Calculated results with some random noise added

When a complex of one Sr atom in place of a host Hf atom and C on the O sublattice at nearest-neighbour separation in polar orthorhombic HfO2 is calculated with approximate HSE06, the pair binding energy at total charge -1 is 0.98 eV. When Hf on the La sublattice in the first coordination shell of Zr occupying one La site in hexagonal La2O3 is calculated with approximate HSE06, the energy of the +2/0 transition above the valence band top is 4.85 eV. We ran approximate HSE06 on an extra, interstitial fluorine atom beside iron at a gallium site in wurtzite GaN (remark: Fe_Ga–F_i can rearrange into a lower defect; F_i can rearrange into a lower defect) and found that its binding energy for all-neutral constituents is -0.08 eV. We ran approximate HSE06 on Ge at a site normally held by Si in the first coordination shell of F on the C sublattice in 4H-SiC and found that its (+3/+1) level measured from the valence band maximum is 0.68 eV.